Estimates, from a fitted model

Columns: ML-estimated formation enthalpy [eV/atom]; ML-estimated atomic volume [Å³ per atom]
K2EuUO5 | -3.1, 16.65
AmBr3 | -2.0, 29.6
Y2.99Th0.01Fe5O12 | -2.6, 11.85
Y2.97Th0.03Fe5O12 | -2.6, 11.87
Am2NiAsSe7 | -1.0, 23.5
SrPuO3 | -3.4, 15.48
U2TiSe6 (R3) | -1.4, 23.2
Cs2U7O22 | -3.2, 17.30
ThRhSn | -1.0, 22.3
GdPa2Pd3 | -0.70, 21.6
Gd4Np6Te15S6 | -1.4, 26.8
Mn(UO4)2 (P-3) | -2.9, 13.91
UCrO6 | -2.4, 16.47
ThSnO4 | -3.1, 13.71
Th5Pb3 | -0.49, 30.7